ML-r2SCAN and r2SCAN+rVV10 predicts that Si₂OS₂ (Cc, #9) has a highest polar LO phonon frequency of 951 cm^-1.
ML-r2SCAN+U and HSE06 gives TiLa₂O₅ (Cmcm, #63) a highest polar LO phonon frequency of 795 cm^-1.